Surrogate-model predictions

Crystal, Theory, Remark, Work of separation [J m-2]
HfB2(10-11)/SiGe(110) stack, estimated r²SCAN+rVV10, this method failed a lab check: work of separation, 2.55
Ca3PN(100)/PbBr2(100) stack, estimated r²SCAN+rVV10, -, 1.55
LaGa2(0001)/Nb3Te(100) stack, estimated r²SCAN+rVV10, -, 2.9
PrMg(100)/TiSb2(101) stack, estimated r²SCAN+rVV10, -, 2.35
Pbam Y4C5(100) on Pnma CaH2(001), estimated r²SCAN+rVV10, this method failed a lab check: work of separation, 1.35
P63/mmc CuS(0001) on P4/nmm BiOCl(001), estimated r²SCAN+rVV10, this method failed a lab check: work of separation, 0.41
NiAs(10-10)/Zr2Se(110) stack, estimated r²SCAN+rVV10, -, 3.45
Fm-3m Co2FeSi(110) on P63mc ZnO(11-20), estimated r²SCAN+rVV10, this method failed a lab check: work of separation, 2.23
Ti(0001) deposited on IrO2(101) (rutile structure), estimated r²SCAN+rVV10, "this method has passed no lab check, and failed one on pairs that react", 7.01
Pbcn FeAl3Si2(001) on Pm-3m SrHg(100), estimated r²SCAN+rVV10, -, 2.14
PtSi(100)/PdHg(101) stack, estimated r²SCAN+rVV10, -, 2.37
F-43m HoNiSb(110) on F-43m BP(100), estimated r²SCAN+rVV10, -, 2.4
FePd(001)/Mo2GaC(10-10) stack, estimated r²SCAN+rVV10, -, 3.95
PdHg(101)/Hf5Te4(110) stack, estimated r²SCAN+rVV10, -, 1.46
Th(111)/Ba2ZnN2(001) stack, estimated r²SCAN+rVV10, this method failed a lab check: work of separation, 1.46
Pt3Sn(111) deposited on YF3(001) (β-YF3 structure), estimated r²SCAN+rVV10, this method failed a lab check: a work of adhesion's change between two substrates, 0.63